Learned estimates of DFT results (not first-principles results)

We ran an ML model of a dielectric-dependent hybrid + SOC on the LaGaₓY₁₋ₓO₃ (x = 0.5)/KTaₓNb₁₋ₓO₃ (x = 0.75) interface on Ba₀.₅Pb₀.₅TiO₃(001) (remark: this method failed a lab check) and found that its hole barrier from the first layer into the second is -0.01 eV.

When the CaHfO₃/KₓNa₁₋ₓSbO₃ (x = 0.5) interface on PrScO₃(001) is calculated with an ML model of a dielectric-dependent hybrid + SOC (remark: this method failed a lab check), the hole barrier from the first layer into the second is 0.06 eV.

When the β-Al₀.₂₅In₀.₂₅Ga₁.₅O₃/β-(AlₓGa₁₋ₓ)₂O₃ (x = 0.75) interface on β-Ga₂O₃(010) is calculated with an ML model of a dielectric-dependent hybrid + SOC (remark: this method failed a lab check), the hole barrier from the first layer into the second is 0.14 eV.

We ran an ML model of a dielectric-dependent hybrid + SOC on LaAl0.75Sc0.25O3/Ba0.5Sr0.5Hf0.25Ti0.75O3 on KTaO3(001) (remark: this method failed a lab check) and found that its hole barrier from the first layer into the second is -0.06 eV.

When the KTaO₃/LaAlO₃ interface on NdScO₃(001) is calculated with an ML model of a dielectric-dependent hybrid + SOC (remark: this method failed a lab check), the hole barrier from the first layer into the second is -0.14 eV.

We ran an ML model of a dielectric-dependent hybrid + SOC on the NaTaO₃/BaₓCa₁₋ₓTiO₃ (x = 0.5) interface on BaSnO₃(001) (remark: this method failed a lab check) and found that its hole barrier from the first layer into the second is -0.21 eV.

We ran an ML model of a dielectric-dependent hybrid + SOC on β-Al0.75In0.5Ga0.75O3/β-AlIn0.25Ga0.75O3 on β-Ga2O3(010) (remark: this method failed a lab check) and found that its hole barrier from the first layer into the second is 0.12 eV.

We ran an ML model of a dielectric-dependent hybrid + SOC on the SrZrO₃/YInO₃ interface on SrTiO₃(001) (remark: this method failed a lab check) and found that its hole barrier from the first layer into the second is -0.67 eV.